Neural-network predictions for possibly hypothetical materials (not simulated directly).

ML-r2SCAN with hybrid band edges predicts that the a-Hf0.7Al0.3O1.85–ML molybdenum disulfide interface (remark: a learned potential made the glass; this method failed a lab check) has a conduction band discontinuity (barrier for electrons) of 2.38 eV.